At the ML-r²SCAN+rVV10 with HSE06 band edges level, an Al-on-Zn substitution (AlZn) in Y2ZnTi2S7 [No. 12] (remark: further charges may be stable) shows a donor level (+1/0) above Ev of 1.2 eV.
According to ML-DD-RSH-CAM, H at an interstitial site (H(i)) in Ba2TiS4 [No. 11] (remark: further charges may be stable) has a donor level (+1/0) above Ev of 2.4 eV.
According to ML-DD-RSH-CAM, a Na-on-Y substitution (NaY) in RbYP2O7 [No. 14] (remark: further charges may be stable) has a donor level (+1/0) above Ev of 1.9 eV.
At the ML-r²SCAN with HSE06 band edges level, P on Sn's site in Ca4SnP4 [P42/nmc] (remark: further charges may be stable) shows a donor level (+1/0) above Ev of 1.0 eV.
At the ML-r²SCAN with HSE06 band edges level, a Cl-on-O substitution (ClO) in SrAl2Ge2O8 [No. 14] (remark: further charges may be stable) shows a donor level (+1/0) above Ev of 4.1 eV.
According to ML-r²SCAN with HSE06 band edges, a Tm-on-Cd substitution (TmCd) in CdZn3Se4 [No. 215] (remark: further charges may be stable; 4f levels left out) has a donor level (+1/0) above Ev of 2.1 eV.
At the ML-DFT-HSE06 level, a vanadium-on-Ga substitution in AuGa2N3 [No. 36] (remark: further charges may be stable) shows a donor level (+1/0) above Ev of 1.1 eV.
According to ML-DFT-HSE06, a C-on-O substitution (CO) in scheelite-type rubidium periodate (remark: further charges may be stable) has a donor level (+1/0) above Ev of 3.0 eV.